Estimates for ideal, clean interfaces

## monoclinic AlNbO₄(110) with a Co2Si-type Ni₂Ge(001) overlayer
estimated r2SCAN+rVV10 results
remark: this method failed a lab check: work of separation
work per unit area to separate the interface into two free surfaces: 1.54 J m-2

## P6322 Ni3N(0001) on Fm-3m PbTe(111)
estimated r2SCAN+rVV10 results
remark: this method failed a lab check: work of separation
work per unit area to separate the interface into two free surfaces: 1.71 J m-2

## kesterite-type Cu₂ZnGeTe₄(001) with a cubic BaNbO₃(100) overlayer
estimated r2SCAN+rVV10 results
remark: this method failed a lab check: work of separation
work per unit area to separate the interface into two free surfaces: 1.62 J m-2

## Cmcm ZrSi(001) on I4/mcm Ta5Si3(110)
estimated r2SCAN+rVV10 results
work per unit area to separate the interface into two free surfaces: 4.29 J m-2

## monoclinic Zn₂V₂O₇(110) with a hexagonal Co(0001) overlayer
estimated r2SCAN+rVV10 results
remark: this method failed a lab check: work of separation
work per unit area to separate the interface into two free surfaces: 1.54 J m-2

## rhombohedral Fe₂O₃(0001) with a hexagonal WS₂(0001) overlayer
estimated r2SCAN+rVV10 results
work per unit area to separate the interface into two free surfaces: 0.41 J m-2

## tetragonal Mo₂N(100) with a tetragonal ZrH₂(101) overlayer
estimated r2SCAN+rVV10 results
work per unit area to separate the interface into two free surfaces: 2.89 J m-2

## monoclinic Hf₂Te(100) with a bct In(101) overlayer
estimated r2SCAN+rVV10 results
work per unit area to separate the interface into two free surfaces: 1.44 J m-2

## trigonal SrMg₂Sb₂(0001) with a hexagonal Hf(0001) overlayer
estimated r2SCAN+rVV10 results
remark: this method failed a lab check: work of separation
work per unit area to separate the interface into two free surfaces: 1.62 J m-2

## B1 MgO(100) with a tetragonal Ni₂B(101) overlayer
estimated r2SCAN+rVV10 results
remark: this method failed a lab check: work of separation
work per unit area to separate the interface into two free surfaces: 1 J m-2

## tetragonal ZrAl₃(001) with an orthorhombic Ru₄Si₃(001) overlayer
estimated r2SCAN+rVV10 results
work per unit area to separate the interface into two free surfaces: 3.71 J m-2

## TiSi-terminated Ti₅Si₃(0001) (Mn5Si3 structure)–AgMg(110) interface
estimated r2SCAN+rVV10 results
remark: this method has passed no lab check, and failed one on pairs that react
reversible work per unit area to separate the interface into two free surfaces: 2.15 J m-2

## F-43m AlP(111)B on Fm-3m RaF2(111)
estimated r2SCAN+rVV10 results
work per unit area to separate the interface into two free surfaces: 1.03 J m-2

## orthorhombic Bi₂TeO₆(010) with a rhombohedral Bi(0001) overlayer
estimated r2SCAN+rVV10 results
remark: this method failed a lab check: work of separation
work per unit area to separate the interface into two free surfaces: 0.56 J m-2

## Im-3m V(110) on P63/mmc Co(0001)
estimated r2SCAN+rVV10 results
work per unit area to separate the interface into two free surfaces: 5.31 J m-2

## tetragonal Pr₂O₂Te(101) with a trigonal Ge₂As₂Te₅(0001) overlayer
estimated r2SCAN+rVV10 results
work per unit area to separate the interface into two free surfaces: 0.45 J m-2

## I4/mmm Sr4As2O(001) on R-3c InBO3(10-14)
estimated r2SCAN+rVV10 results
work per unit area to separate the interface into two free surfaces: 1.16 J m-2

## orthorhombic KAs(001) with a bct In(110) overlayer
estimated r2SCAN+rVV10 results
remark: this method failed a lab check: work of separation
work per unit area to separate the interface into two free surfaces: 0.47 J m-2

## monoclinic NdPO₄(010) with a SiC(110) (F4̄3m) overlayer
estimated r2SCAN+rVV10 results
work per unit area to separate the interface into two free surfaces: 1.14 J m-2

## C-terminated Ti₃AlC(001) (antiperovskite structure)–Ag(111) interface
estimated r2SCAN+rVV10 results
remark: this method has passed no lab check, and failed one on pairs that react
reversible work per unit area to separate the interface into two free surfaces: 2.06 J m-2

## O-terminated PtCoO₂(0001) (delafossite structure)–Sr(111) interface
estimated r2SCAN+rVV10 results
remark: this method has passed no lab check, and failed one on pairs that react
reversible work per unit area to separate the interface into two free surfaces: 4.58 J m-2

## face-centered cubic Rh(100) with a cubic Laves phase NdPt₂(110) overlayer
estimated r2SCAN+rVV10 results
work per unit area to separate the interface into two free surfaces: 4 J m-2

## cubic RuSi(100) with a cubic PbTe(100) overlayer
estimated r2SCAN+rVV10 results
work per unit area to separate the interface into two free surfaces: 1.57 J m-2

## P42/mnm MoO2(100) on Pm-3m CsPbF3(110)
estimated r2SCAN+rVV10 results
remark: this method failed a lab check: work of separation
work per unit area to separate the interface into two free surfaces: 0.87 J m-2

## Cmce Ga(001) on Fm-3m Na2Te(111)
estimated r2SCAN+rVV10 results
remark: this method failed a lab check: work of separation
work per unit area to separate the interface into two free surfaces: 0.45 J m-2

## hexagonal Li₃As(101̄0) with a trigonal Ti₆O(0001) overlayer
estimated r2SCAN+rVV10 results
remark: this method failed a lab check: work of separation
work per unit area to separate the interface into two free surfaces: 1.6 J m-2

## tetragonal Mo₅Si₃(110) with an orthorhombic Mo₂C(101) overlayer
estimated r2SCAN+rVV10 results
work per unit area to separate the interface into two free surfaces: 4.24 J m-2

## CsCl-type ErMg(111) with a Cu3Au-type VIr₃(110) overlayer
estimated r2SCAN+rVV10 results
work per unit area to separate the interface into two free surfaces: 4.44 J m-2

## hexagonal Pt₂Si₃(101̄0) with a cubic ZrIr₃(100) overlayer
estimated r2SCAN+rVV10 results
work per unit area to separate the interface into two free surfaces: 4.7 J m-2

## Fm-3m Pb(111) on Pnma PtGe(001)
estimated r2SCAN+rVV10 results
work per unit area to separate the interface into two free surfaces: 1.48 J m-2

## orthorhombic Zn₂SnO₄(100) [spinel (110)] with a face-centered cubic Ni(110) overlayer
estimated r2SCAN+rVV10 results
remark: this method failed a lab check: work of separation
work per unit area to separate the interface into two free surfaces: 2.03 J m-2

## Cu3Au-type HfIr₃(100) with a hexagonal close-packed Os(0001) overlayer
estimated r2SCAN+rVV10 results
work per unit area to separate the interface into two free surfaces: 5.83 J m-2